Estimates, from a fitted model

Columns: ML-estimated thermal conductivity λ [W/(m K)]; ML-estimated shear modulus [GPa]
MnGe2HO6: 3.46, 45.8
SiS2P: 6.3, 9.7
TmPdP: 3.02, 60
Li2YbLuF8: 2.86, 39.5
Re3SnO4: 9.2, 59
Ga0.33In0.67As: 8.2, 32.8
Cu3NbS3.83Se0.17: 3.56, 25.5
Cd2SO: 6.8, 18.7